Machine-learning estimates, not calculations

With ML-HSE06, we obtain for carbon at an oxygen site next to strontium replacing a tin atom in alpha-SnO a charge-conserving binding energy for C_O(0) + Sr_Sn(0) + h⁺ → C_O–Sr_Sn(+1) of 0.21 eV.
Calculations on a complex of Ti in place of one Zn atom and a Zn interstitial in wurtzite ZnO with ML-predicted HSE06 (remark: shallow levels aren't counted) yield a +4/+3 thermodynamic level (from VBM) of 1.42 eV.
With surrogate HSE06, we obtain for interstitially diffusing Cr with charge +3 in Si2N2O (Cmc21) (orthorhombic) a hopping barrier for long-range diffusion of 0.7 eV.
Calculations on the first-neighbour pair formed by a single Br atom replacing O and the K interstitial in monoclinic HfO2 (P21/c) with ML-estimated HSE06 yield a binding energy when E_F lies at mid-gap of -0.02 eV.
With ML-estimated HSE06, we obtain for an Ag_Si substitution paired with Ga on the Si site in silicon (remark: shallow levels aren't counted) a transition level above valence band (+1/0) of 0.12 eV.
Calculations on a single S atom replacing C adjacent to the Te_C substitutional defect in 3C-SiC (F-43m) with ML-predicted HSE06 yield a binding energy of the +2 complex of -0.97 eV.
Calculations on Se on O's site next to Zr on Ga's site in β-Ga2O3 with estimated HSE06 yield an equilibrium binding energy at the conduction band's bottom of -0.38 eV.
With ML-predicted HSE06, we obtain for tantalum on the aluminum site next to a nitrogen vacancy in wurtzite AlN a binding energy (positive if they attract) (Ta_Al(+1) + v_N(+1) → Ta_Al–v_N(+2)) of 0.54 eV.
With ML-HSE06, we obtain for Ge on Zr's site next to interstitial Ni in monoclinic ZrO2 (P21/c) an energy lowering upon pairing, Ge_Zr(0) + Ni_i(+3) → Ge_Zr–Ni_i(+3) of 0.73 eV.
Calculations on S at a site normally held by N with a single Hf atom replacing Ga as its nearest neighbour in α-GaN with ML-predicted HSE06 yield a binding energy, neutral complex from neutral partners of -0.75 eV.
With ML-HSE06, we obtain for Be on Al's site next to Fe on Al's site in α-Al2O3 a complex binding energy, Be_Al(-1) + Fe_Al(-1) → Be_Al–Fe_Al(-2) of -0.3 eV.
Calculations on a complex of Al on the Mo sublattice and substitutional Se on the S site at nearest-neighbour separation in 2H-MoS2 (P63/mmc) with ML-estimated HSE06 (remark: shallow levels aren't counted) yield a location of ε(-1/-2) above the valence band edge of 0.56 eV.
With ML-HSE06, we obtain for an extra Cu atom between lattice sites adjacent to a single C atom replacing As in zinc-blende GaAs a Fermi-level-dependent binding energy at mid-gap of 0.53 eV.